Surrogate-model predictions for known or invented materials:

According to ML-r²SCAN, melt-quenched amorphous Ni–W–Si (52 at.% Ni, 8 at.% W and 40 at.% Si) (remark: a learned potential made the glass; the modulus is about 15% above a fully relaxed glass's) has a modulus of elasticity of 159 GPa.